Machine-learning estimates, not calculations

surrogate r²SCAN+rVV10 gives the fcc Pd(110)/fluorite ThO2(110) interface (remark: this method failed a lab check: work of separation) an interface separation energy of 1.9 J/m2. surrogate r²SCAN+rVV10 gives Ni(001) on Nb2C(01−12) (anti-CdI2 structure) (remark: this method has passed no lab check, and failed one on pairs that react) a work of interfacial separation per unit area of 4 J/m2.